{"formula": "triclinic C9H13Tl2CuN3", "sg": "P-1", "xc": "ML-r²SCAN+rVV10", "m_h* [m_0]": 10.9}